ML-r²SCAN gives Zr5Si3N (P6_3/mcm, hexagonal) a plasma frequency of 2.66 eV. ML-r2SCAN+U+rVV10 predicts that diarsenic pentoxide (As2O5) (C2/m, monoclinic) has a shear modulus of 47.4 GPa. ML-r²SCAN gives MnAgMg (P4/nmm, tetragonal) an estimated band gap of 0.00 eV. an ML model of a dielectric-dependent hybrid+SOC gives the LaAl0.25Y0.75O3/LaScO3 heterojunction, pseudomorphic on LaSc0.25In0.75O3(001) (remark: this method failed a lab check) an electron barrier from the first layer into the second of -0.57 eV. ML-r2SCAN+rVV10 gives Ba2KSbS5 (Pnma, orthorhombic) a hole mass of 2.67 m_e. ML-r2SCAN with HSE06 band edges predicts that a Cr atom occupying a Sc lattice site (CrSc) in Sc4In2O9 (P-3c1, trigonal) (remark: further charges may be stable) has a transition level above valence band (+1/0) of 1.76 eV. ML-r2SCAN+rVV10 gives the InS bilayer (remark: this method failed a lab check) a work of separation of 0.244 J/m². ML-r²SCAN gives neodymium(III) formate (Nd(HCO2)3) (R3m, rhombohedral) an electronic permittivity of 2.88.